A fitted model's guesses for real and hypothetical materials:

[ML-r2SCAN meta-GGA] VGe₂–ZnS(001) interface: interface energy = 1.1 J/m²
[ML-r2SCAN meta-GGA] TiSb–AlN(10-10) interface: interface energy = 1.9 J/m²